Neural-network predictions for materials that may not exist.

[ML-r2SCAN meta-GGA] MgV6As (Pm-3, cubic) (remark: probably metallic, and in good metals electrons carry most of the heat): minimum lattice thermal conductivity = 1.27 W/(m K)
[ML-r2SCAN meta-GGA] TaPtGe2 (Cmcm) (remark: probably metallic, and in good metals electrons carry most of the heat): minimum lattice thermal conductivity = 0.764 W/(m K)
[ML-r2SCAN meta-GGA] Ce3Sc3Sn14 (Cmmm) (remark: probably metallic, and in good metals electrons carry most of the heat): minimum lattice thermal conductivity = 0.541 W/(m K)
[ML-r2SCAN meta-GGA] Pt4Ir2In9V (C2/m, monoclinic) (remark: probably metallic, and in good metals electrons carry most of the heat): minimum lattice thermal conductivity = 0.589 W/(m K)
[ML-r2SCAN meta-GGA] Ga8ZnNi9 (P-31m, trigonal) (remark: probably metallic, and in good metals electrons carry most of the heat): minimum lattice thermal conductivity = 1.07 W/(m K)
[ML-r2SCAN+U+rVV10] Fe5Mg2B8H10O20 (C2/c, monoclinic): minimum lattice thermal conductivity = 1.81 W/(m K)
[ML-r2SCAN meta-GGA] Ga4AuCu3Ca2 (P-4m2, tetragonal) (remark: probably metallic, and in good metals electrons carry most of the heat): minimum lattice thermal conductivity = 0.672 W/(m K)
[ML-r2SCAN+U] Co2NaKS4O16 (P4/nmm, tetragonal): minimum lattice thermal conductivity = 1.17 W/(m K)
[ML-r2SCAN meta-GGA] CuRu2La2Ge3 (Amm2, orthorhombic) (remark: probably metallic, and in good metals electrons carry most of the heat): minimum lattice thermal conductivity = 0.796 W/(m K)
[ML-r2SCAN meta-GGA] AuCu5Fe2 (I4/mmm, tetragonal) (remark: probably metallic, and in good metals electrons carry most of the heat): minimum lattice thermal conductivity = 0.96 W/(m K)
[ML-r2SCAN meta-GGA] Sc8Ni2C (C2/m) (remark: probably metallic, and in good metals electrons carry most of the heat): minimum lattice thermal conductivity = 0.91 W/(m K)
[ML-r2SCAN meta-GGA] Mo9In6V3Nb2 (P-3m1, trigonal) (remark: probably metallic, and in good metals electrons carry most of the heat): minimum lattice thermal conductivity = 0.84 W/(m K)
[ML-r2SCAN meta-GGA] Ga2Mn4Al3 (C2/m, monoclinic) (remark: probably metallic, and in good metals electrons carry most of the heat): minimum lattice thermal conductivity = 1.12 W/(m K)
[ML-r2SCAN meta-GGA] GaIr2Zr4 (Fd-3m, cubic) (remark: probably metallic, and in good metals electrons carry most of the heat): minimum lattice thermal conductivity = 0.695 W/(m K)
[ML-r2SCAN meta-GGA] CuPd5Mg2 (P4/mmm, tetragonal) (remark: probably metallic, and in good metals electrons carry most of the heat): minimum lattice thermal conductivity = 0.827 W/(m K)
[ML-r2SCAN meta-GGA] AlCrNb (I4mm, tetragonal) (remark: probably metallic, and in good metals electrons carry most of the heat): minimum lattice thermal conductivity = 1.31 W/(m K)
[ML-r2SCAN meta-GGA] Zn2CuCa8 (C2/m, monoclinic) (remark: probably metallic, and in good metals electrons carry most of the heat): minimum lattice thermal conductivity = 0.446 W/(m K)
[ML-r2SCAN meta-GGA] Ba2V2Zn31Sn (P-6m2) (remark: probably metallic, and in good metals electrons carry most of the heat): minimum lattice thermal conductivity = 0.808 W/(m K)
[ML-r2SCAN+rVV10] Bi3Al4Sc7Sr21AsN21 (Pnma, orthorhombic): minimum lattice thermal conductivity = 0.87 W/(m K)
[ML-r2SCAN meta-GGA] SnPt4Ca4 (I4/mmm, tetragonal) (remark: probably metallic, and in good metals electrons carry most of the heat): minimum lattice thermal conductivity = 0.519 W/(m K)
[ML-r2SCAN meta-GGA] RhCu24Co7Al32 (P21, monoclinic) (remark: probably metallic, and in good metals electrons carry most of the heat): minimum lattice thermal conductivity = 1.38 W/(m K)
[ML-r2SCAN meta-GGA] BiV (Cmce, orthorhombic) (remark: probably metallic, and in good metals electrons carry most of the heat): minimum lattice thermal conductivity = 0.417 W/(m K)
[ML-r2SCAN+rVV10] Sb5LaTe5 (C2/m, monoclinic) (remark: probably metallic, and in good metals electrons carry most of the heat): minimum lattice thermal conductivity = 0.345 W/(m K)
[ML-r2SCAN+U] CsTiCr2O7 (P21/c): minimum lattice thermal conductivity = 0.89 W/(m K)
[ML-r2SCAN meta-GGA] Ba9In7B10Pt (P-1, triclinic) (remark: probably metallic, and in good metals electrons carry most of the heat): minimum lattice thermal conductivity = 0.443 W/(m K)
[ML-r2SCAN meta-GGA] LaAg9In2 (Imm2) (remark: probably metallic, and in good metals electrons carry most of the heat): minimum lattice thermal conductivity = 0.501 W/(m K)
[ML-r2SCAN meta-GGA] MnMg2Se4 (C2/m, monoclinic) (remark: probably metallic, and in good metals electrons carry most of the heat): minimum lattice thermal conductivity = 0.649 W/(m K)
[ML-r2SCAN meta-GGA] GaAuTa2 (I4/mmm, tetragonal) (remark: probably metallic, and in good metals electrons carry most of the heat): minimum lattice thermal conductivity = 0.672 W/(m K)
[ML-r2SCAN meta-GGA] Al2Ba6N (Fm-3m, cubic) (remark: probably metallic, and in good metals electrons carry most of the heat): minimum lattice thermal conductivity = 0.292 W/(m K)
[ML-r2SCAN meta-GGA] Sn9Ge6As5P6C4 (P3m1) (remark: probably metallic, and in good metals electrons carry most of the heat): minimum lattice thermal conductivity = 0.602 W/(m K)
[ML-r2SCAN meta-GGA] Ag2InGa2 (C2/m) (remark: probably metallic, and in good metals electrons carry most of the heat): minimum lattice thermal conductivity = 0.467 W/(m K)
[ML-r2SCAN meta-GGA] In5Co2Zr2Hf2 (P2/m, monoclinic) (remark: probably metallic, and in good metals electrons carry most of the heat): minimum lattice thermal conductivity = 0.717 W/(m K)